Crystal & Symmetry & Theory & Remark & Result \\
\hline
amorphous Se89Al11 oxynitride with 29% N & - & ML-r2SCAN & a learned potential made the glass & predicted gap with tail states 2.3 eV \\
silver tungstate (Ag$_{2}$WO$_{4}$) & P2/m, No. 10 & ML-r2SCAN & - & conduction-band effective mass 0.9 m₀ \\